Approximate values: calculated results with some random noise added.

In the approximate HSE06 hybrid DFT description of Te replacing As at the interface between In₀.₅Al₀.₅As and the In₀.₅Ga₀.₅As(001) substrate (2D concentration of 1.44×10¹⁴ atoms per cm²), the segregation energy (from the interior of In0.5Al0.5As) is about -0.2 eV.
Approximate HSE06 hybrid DFT segregation energy (from the interior of Al0.25Ga0.75As) for O replacing As at the interface between Al₀.₂₅Ga₀.₇₅As and the GaAs(001) substrate (2D concentration of 1.56×10¹⁴ atoms per cm²): about 0.05 eV.
The segregation energy (from the interior of In0.5Ga0.5P) obtained with approximate HSE06 hybrid DFT for S replacing P at the interface between In₀.₅Al₀.₅P and the In₀.₅Ga₀.₅P(001) substrate (2D concentration of 1.55×10¹⁴ atoms per cm²) is about -0.07 eV.
The segregation energy (from the interior of Si) that approximate r2SCAN meta-GGA assigns to the Ge/Si(110) heterostructure with an interfacial Ge or Si atom replaced by P (2D concentration of 0.8×10¹⁴ atoms per cm²) is 0.00 eV.
What does approximate HSE06 hybrid DFT give for the segregation energy (from the interior of Al0.25Ga0.75N) of Fe in place of Al or Ga at the interface of Al0.25Ga0.75N on GaN(0001) (2.85×10¹⁴ per cm²)? -0.03 eV.
The segregation energy (from the interior of Si) obtained with approximate HSE06 hybrid DFT for interstitial chlorine at the interface of Si₀.₅Ge₀.₅ grown on (111)-oriented silicon (2D concentration of 1.95×10¹⁴ atoms per cm²) (remark: the alloy is an ordered stand-in) is about -0.2 eV.
Entry for B in place of Ge or Si at the interface of Si0.5Ge0.5 on Si(111) (1.95×10¹⁴ per cm²) (remark: the alloy is an ordered stand-in): approximate r2SCAN meta-GGA segregation energy (from the interior of Si0.5Ge0.5) = 0.1 eV.
For reference, the approximate r2SCAN meta-GGA segregation energy (from the interior of Si) for substitutional As on Ge or Si sites at the Si₀.₇₅Ge₀.₂₅/Si(110) interface (2D concentration of 1.19×10¹⁴ atoms per cm²) (remark: the alloy is an ordered stand-in) is about 0.1 eV.
For interstitial copper at the interface of GaP grown on (001)-oriented silicon (2D concentration of 1.69×10¹⁴ atoms per cm²), the segregation energy (from the interior of Si) expected from approximate r2SCAN meta-GGA is 0.03 eV.
Result for Tl in place of Ge or Si at the interface of Ge on Si(111) (1.95×10¹⁴ per cm²), approximate HSE06 hybrid DFT level, segregation energy (from the interior of Si): about -0.4 eV.
Within approximate r2SCAN meta-GGA, the segregation energy (from the interior of GaAs) for P in place of As at the interface of In0.25Ga0.75As on GaAs(001) (1.56×10¹⁴ per cm²) comes to 0.0 eV.
Using approximate HSE06 hybrid DFT, we find that the segregation energy (from the interior of GaN) for B in place of Ga or In at the interface of In0.25Ga0.75N on GaN(0001) (2.85×10¹⁴ per cm²) is about -0.7 eV.
Within the approximate r2SCAN meta-GGA approximation, the segregation energy (from the interior of GaAs) for the Al₀.₂₅Ga₀.₇₅As/GaAs(001) heterojunction with an interfacial H interstitial (2D concentration of 1.56×10¹⁴ atoms per cm²) takes the value about 0.0 eV.
The segregation energy (from the interior of In0.5Al0.5As) for Cu as an interstitial at the interface of In0.5Al0.5As on InP(001) (1.43×10¹⁴ per cm²), according to approximate HSE06 hybrid DFT, is about 0.1 eV.
Approximate HSE06 hybrid DFT | Sn replacing Ga or In at the interface of In₀.₅Ga₀.₅As grown on InP(001) (2D concentration of 1.43×10¹⁴ atoms per cm²) | segregation energy (from the interior of InP) | -0.1 eV
We consider B in place of Ga or In at the interface of In0.25Ga0.75N on GaN(0001) (2.85×10¹⁴ per cm²), for which the approximate r2SCAN meta-GGA segregation energy (from the interior of GaN) is about -0.64 eV.
